These calculated values have been blurred a little, so none is exact

| Formula | Case | Method | Remark | (1+/0) charge transition level above the VBM [eV] |
|---|---|---|---|---|
| monoclinic hafnium oxide | scandium replacing hafnium | approximate hybrid DFT (HSE06) | the host may rearrange around Sc_Hf(+1) | 0.72 |